Machine-learning estimates, not calculations

We ran ML-predicted r²SCAN+rVV10 on cubic Fe(110) deposited on hexagonal ZrNi3(10-11) and found that its work of separation (WoS) is 4.25 J m-2. When Ce(111) on PdSi(111) (MnP structure) is calculated with ML-predicted r²SCAN+rVV10 (remark: this method has passed no lab check, and failed one on pairs that react), the interfacial cleavage energy is 2.95 J m-2.